Rough figures, taken from calculations and perturbed at random.

In approximate HSE06, the migration barrier (in all three dimensions) associated with diffusion of interstitial Ni in 3C-SiC (F-43m, No. 216, charge state 0) is 2.3 eV.
Our approximate r2SCAN estimate of the segregation energy at the deepest site for As in Cu at 800 K is about -0.84 eV.
At the approximate r2SCAN level, the top of the highest hop in which the guest moves for vacancy-mediated Ga diffusion on the Ti sublattice in hcp Ti (P6₃/mmc, No. 194) is about 0.5 eV.
The entry for a bilayer with WSTe on top of MoTeS (remark: unreliable, as it has next to no gap) records the approximate r²SCAN+rVV10 with HSE06 band edges electron barrier from the lower sheet into the upper as about 0.38 eV.
For In on Hf's site next to Sr on Hf's site in monoclinic HfO2 (P21/c) (remark: the host may rearrange around In_Hf–Sr_Hf(+2); the host may rearrange around In_Hf–Sr_Hf(0)), the approximate HSE06 transition level below conduction band (+2/0) is about 5.31 eV.
For the transition level below conduction band (+3/+2) for a nearest-neighbor N_O–N_O pair in θ-Al₂O₃, the approximate HSE06 value is about 5.2 eV.
The upper bound on the migration barrier (in all three dimensions) obtained with approximate r2SCAN for diffusion of interstitial Mg in wurtzite BeO (P6₃mc, No. 186, charge state +2) (remark: In r2SCAN a form with the displaced host atom further from the guest, or the host further rearranged, lies up to 0.2 eV below the lowest compact form) is 1.61 eV.
Note on a nearest-neighbor N_O–N_O pair in rhombohedral AlLaO₃ (R-3c, No. 167): transition level above valence band (+2/+1) with approximate r2SCAN is 1.19 eV.
